Estimates from a network trained on simulations for known or invented materials

hexagonal GaS(0001)/monoclinic ZnSiO3(110) junction; ML-r2SCAN+rVV10 (remark: this method failed a lab check); separation work 0.27 J/m^2
cubic Li2S(110)/hexagonal LaZn5(0001) junction, lattice match 2; ML-r2SCAN+rVV10 (remark: this method failed a lab check); separation work 1.02 J/m^2
F-43m ZnTe(110) on Cmcm Fe3Al2Si4(001), fit 2; ML-r2SCAN+rVV10 (remark: this method failed a lab check); separation work 1.50 J/m^2
hexagonal Ti3Se4(11-20)/cubic TaN(100) junction; ML-r2SCAN+rVV10 (remark: this method failed a lab check); separation work 1.13 J/m^2
cubic NaF(100)/cubic SrS(100) junction; ML-r2SCAN+rVV10 (remark: this method failed a lab check); separation work 0.36 J/m^2
Fm-3m RaF2(110) on F-43m InAs(110), fit 2; ML-r2SCAN+rVV10 (remark: this method failed a lab check); separation work 0.59 J/m^2
I4/mcm Ta2Ni(110) on Cmcm TlI(010); ML-r2SCAN+rVV10 (remark: this method failed a lab check); separation work 1.51 J/m^2
bcc Li(100)/marcasite-type CuSe2(010) junction; ML-r2SCAN+rVV10 (remark: this method failed a lab check); separation work 3.02 J/m^2
cubic Sc3InN(100)/cubic PbSe(110) junction; ML-r2SCAN+rVV10 (remark: this method failed a lab check); separation work 1.76 J/m^2
hexagonal Ti(10-11)/tetragonal ZrH2(112) junction, lattice match 4; ML-r2SCAN+rVV10 (remark: this method failed a lab check); separation work 3.30 J/m^2
Fm-3m Co2MnGe(110) on R-3 Ba2BiSbO6(10-14); ML-r2SCAN+rVV10 (remark: this method failed a lab check); separation work 1.53 J/m^2
bcc Nb(110)/orthorhombic Cd2GeAs4(001) junction; ML-r2SCAN+rVV10 (remark: this method failed a lab check); separation work 2.55 J/m^2
chalcopyrite AgAlTe2(101)/hexagonal SrAgP(0001) junction; ML-r2SCAN+rVV10 (remark: this method failed a lab check); separation work 0.96 J/m^2
rock-salt KI(100)/4H SiC(11-20) junction; ML-r2SCAN+rVV10 (remark: this method failed a lab check); separation work 0.44 J/m^2
trigonal Co2AlSi2(0001)/cubic Sc2O3(110) junction; ML-r2SCAN+rVV10 (remark: this method failed a lab check); separation work 1.43 J/m^2
I41/amd Sn(100) on R-3m CaGa2As2(11-20); ML-r2SCAN+rVV10 (remark: this method failed a lab check); separation work 0.86 J/m^2
bcc Li(111)/rhombohedral Al2O3(01-12) junction, lattice match 3; ML-r2SCAN+rVV10 (remark: this method failed a lab check); separation work 1.33 J/m^2
orthorhombic Sc2Se3(001)/cubic CuCl(110) junction; ML-r2SCAN+rVV10 (remark: this method failed a lab check); separation work 0.75 J/m^2
B2 HoRh(110)/monoclinic Sr2B2O5(001) junction; ML-r2SCAN+rVV10 (remark: this method failed a lab check); separation work 1.18 J/m^2
Fd-3m ZnCr2O4(100) on F-43m BAs(110); ML-r2SCAN+rVV10 (remark: this method failed a lab check); separation work 2.11 J/m^2
cubic YB6(110)/cubic GaAs(111)A junction, lattice match 2; ML-r2SCAN+rVV10 (remark: this method failed a lab check); separation work 1.63 J/m^2
ilmenite-type CaSnO3(0001)/trigonal La2O3(0001) junction, lattice match 2; ML-r2SCAN+rVV10 (remark: this method failed a lab check); separation work 0.77 J/m^2
R-3m KLaO2(10-14) on Fddd BaAu2P4(001); ML-r2SCAN+rVV10 (remark: this method failed a lab check); separation work 0.89 J/m^2
Cmc21 BaZnF4(010) on Pnnm PtO2(110); ML-r2SCAN+rVV10 (remark: this method failed a lab check); separation work 0.89 J/m^2